Output of a DFT surrogate for possibly hypothetical materials (not simulated directly)

AgY2Ge2 (211) [P4/mbm] | ML-DFT (r2SCAN) | surface energy σ 1.12 J m⁻²